Rough figures, taken from calculations and perturbed at random

α-Al2O3, La-on-Al substitution in the first coordination shell of a single Ti atom replacing Al by approximate HSE06 => transition level above valence band (-1/-2) 8.04 eV
wurtzite GaN in P63mc, C_N-F_i complex by approximate HSE06 (remark: C_N–F_i can rearrange into a lower defect) => transition level above valence band (0/-2) 2.22 eV
Hf0.5Zr0.5O2 in hafnia's polar orthorhombic form, with Hf and Zr in alternate (001) planes, substitutional N on the O site adjacent to Y occupying one Hf site by approximate HSE06 (remark: the host may rearrange around N_O–Y_Hf(+4); N_O–Y_Hf(+4) may not be converged) => +4/+3 level, VBM-referenced 0.74 eV
monoclinic HfO2, Sr substituting for Hf as a nearest neighbour of one Sr atom in place of a host Hf atom by approximate HSE06 (remark: the host may rearrange around Sr_Hf–Sr_Hf(-2)) => -2/-4 level relative to the VBM 2.37 eV